Machine-learning estimates, not calculations

At the ML-HSE06 level, a defect pair of a Cu interstitial and Nb substituting for B in hexagonal BN shows an Eb (> 0 is attractive) for (Nb(B)-Cu(i))^• from Nb(B)^× + Cu(i)^• of 1.34 eV. According to ML-estimated HSE06, a defect pair of Si substituting for Cu and Mn substituting for Cu in cuprite (Cu2O) has an Eb (> 0 is attractive) for Fermi energy at the conduction band edge of 0.33 eV. According to ML-predicted HSE06, a defect pair of a C interstitial and Li substituting for Ga in beta-Ga2O3 has an Eb (> 0 is attractive) for neutral pair from neutral constituents of 5.69 eV. According to ML-predicted HSE06, a defect pair of a H interstitial and Ga substituting for Si in alpha-quartz SiO2 (P3221, trigonal) has an Eb (> 0 is attractive) for (Ga(Si)-H(i))^× from Ga(Si)′ + H(i)^• of 1.81 eV.